Estimates for ideal, clean interfaces

| crystal | method | work of separation per unit area [J/m^2] |
|---|---|---|
| TaTe2(20-1) on top of ScPt(110) | ML-estimated r2SCAN+rVV10 | 1.3 |
| Hf(0001) on top of CuAl(11-2) | ML-estimated r2SCAN+rVV10 | 3.56 |